These calculated values have been blurred a little, so none is exact

rutile GeO2, As on Ge's site next to a vacancy of Ge by approximate HSE06 (remark: As_Ge–v_Ge(+1) can rearrange into a lower defect; the host may rearrange around As_Ge–v_Ge(+1); the host may rearrange around As_Ge–v_Ge(0); As_Ge–v_Ge can rearrange into a lower defect) -> transition level above valence band (+1/0) 1.11 eV
zinc-blende GaSb, interstitial H by approximate HSE06 (remark: the host may rearrange around H_i(-1)) -> +1/-1 charge-state transition energy above the VBM 0.5 eV
cubic BN, nearest-neighbour configuration of a vacancy left by a missing N atom and the B vacancy by approximate HSE06 (remark: v_N can rearrange into a lower defect) -> neutral complex dissociation energy 6.04 eV
alpha-quartz SiO2 (P3221), F on O's site next to a vacancy of Si by approximate HSE06 (remark: F_O–v_Si(-3) may not be converged) -> -2/-3 level below the conduction band minimum 3.35 eV
4H-SiC, nearest-neighbour configuration of an extra O atom between lattice sites and a single Ge atom replacing Si by approximate HSE06 (remark: at or just beyond a band edge in HSE06) -> distance of the +2/+1 level below the conduction band 3.89 eV
theta-Al2O3 (C2/m), Hf_Al-V_O complex by approximate HSE06 (remark: Hf_Al–v_O(+3) has rearranged away from the named sites) -> binding energy (positive if they attract) (Hf_Al(+1) + v_O(+2) → Hf_Al–v_O(+3)) -0.87 eV
germanium, substitutional gallium on the germanium sublattice paired with nitrogen at a germanium site by approximate HSE06 -> binding energy (positive if they attract) (Ga_Ge(-1) + N_Ge(+1) → Ga_Ge–N_Ge(0)) 1.39 eV
wurtzite GaN (P63mc), N vacancy beside an Al_Ga substitution by approximate HSE06 -> E(+1/0) − E_VBM 2.64 eV
HfO2 (Pca21), interstitial tantalum diffusion, polar orthorhombic, charge +5 by approximate HSE06 -> kinetic barrier to long-range diffusion (along [0 0 1]) 2.85 eV
diamond cubic Si (Fd-3m), 1NN complex of Cl at an interstitial site with one Sn atom in place of a host Si atom by approximate HSE06 (remark: at or just beyond a band edge in HSE06) -> thermodynamic charge transition level (0/-1) from the valence band 1.97 eV
wurtzite AlN, Ca atom at an interstitial site with charge +2 by approximate HSE06 -> migration barrier (within the (0 0 1) plane) 1.04 eV
Hf0.5Zr0.5O2 in hafnia's polar orthorhombic form, with Hf and Zr in alternate (001) planes, C_O-W_Hf complex by approximate HSE06 (remark: some electrons of C_O–W_Hf(-4) may be the host's own) -> thermodynamic -2/-4 level above the valence band 5.23 eV